Approximate values from a learned model for real and hypothetical materials

When Sc1 Zn5 (F-43m) is calculated with ML-r2SCAN meta-GGA, the G is 52 GPa.
We ran ML-r²SCAN+U on Mn1 O6 Si2 Sr1 (I4/mcm) and found that its G is 50 GPa.
We ran ML-r2SCAN meta-GGA on Ga1 Sn2 Sr1 (P6_3/mmc) and found that its G is 17.6 GPa.
We ran ML-r2SCAN meta-GGA on B3 Ge4 Nb5 Ni9 (Ibca) and found that its G is 112 GPa.
We ran ML-r2SCAN meta-GGA on H5 K1 Mg2 (Pbcn) and found that its G is 23.0 GPa.
When C2 Hf1 In2 Zr3 (I4/mmm) is calculated with ML-r2SCAN meta-GGA, the G is 89 GPa.
When Au2 Bi3 Ga2 Te1 (C2) is calculated with ML-r²SCAN+rVV10, the G is 13.6 GPa.
When B6 Ca1 V2 (Immm) is calculated with ML-r2SCAN meta-GGA, the G is 182 GPa.
We ran ML-r2SCAN meta-GGA on B14 Ge2 Ni14 Np7 Sn1 (I4/mmm) and found that its G is 92 GPa.
When O1 Re1 Sc3 (Pm-3m) is calculated with ML-r2SCAN meta-GGA, the G is 64 GPa.
When Mg3Be4Te7 (C2) is calculated with ML-r2SCAN meta-GGA, the G is 25.0 GPa.
We ran ML-r2SCAN meta-GGA on Sc2Pd3Mg (P321) and found that its G is 29.3 GPa.
We ran ML-r2SCAN meta-GGA on Ba3Rh8B6 (Fmmm) and found that its G is 79 GPa.
We ran ML-r²SCAN+rVV10 on Ca4 Ge1 K1 Mg1 Pd1 Sb2 (P3m1) and found that its G is 20.5 GPa.
We ran ML-DFT (PBEsol) on Cr4CN3 (Pmmm) and found that its G is 197 GPa.
We ran ML-r2SCAN meta-GGA on Pa1 Re4 Y1 (Amm2) and found that its G is 46.8 GPa.
When Ac1 Fe1 Mn1 Nb1 (F-43m) is calculated with ML-r2SCAN meta-GGA, the G is 24.6 GPa.
When B1 Se2 Si12 Ti9 (Pmmn) is calculated with ML-r2SCAN meta-GGA, the G is 110 GPa.
We ran ML-r²SCAN+rVV10 on Au3NbSe4 (Fmm2) and found that its G is 12.7 GPa.
When Be2GeSi5As4 (Cm) is calculated with ML-r2SCAN meta-GGA, the G is 62 GPa.
We ran ML-r²SCAN+D4 on CsK2AcI6 (R3) and found that its G is 3.60 GPa.
When Ba1 K1 Na1 O2 (P-3m1) is calculated with ML-r²SCAN+rVV10, the G is 26.0 GPa.
We ran ML-r2SCAN meta-GGA on Ca2Mg(SeO4)2·6H2O (P2_1/c) and found that its G is 21.3 GPa.
When Sc4In3GaO12 (P-6m2) is calculated with ML-r²SCAN+rVV10, the G is 73 GPa.
When Ba1 Hf1 Y1 (I4/mmm) is calculated with ML-r2SCAN meta-GGA, the G is 14.3 GPa.
We ran ML-r²SCAN+rVV10 on Ge1 Ni1 S3 (C2/m) and found that its G is 17.0 GPa.
We ran ML-r2SCAN meta-GGA on NbZnZrAl (P4/nmm) and found that its G is 51 GPa.
We ran ML-r2SCAN meta-GGA on RaMgH4 (P21/c) and found that its G is 21.0 GPa.
When As1 Bi1 Na2 S4 (P1) is calculated with ML-r²SCAN+rVV10, the G is 14.7 GPa.
We ran ML-r2SCAN meta-GGA on B5 Fe1 Pd4 (Pnma) and found that its G is 81 GPa.
When B2 N5 Ta2 Zr8 (P-6) is calculated with ML-r²SCAN+rVV10, the G is 137 GPa.
When Ba3 Cu2 Li5 (P4/mbm) is calculated with ML-r2SCAN meta-GGA, the G is 7.4 GPa.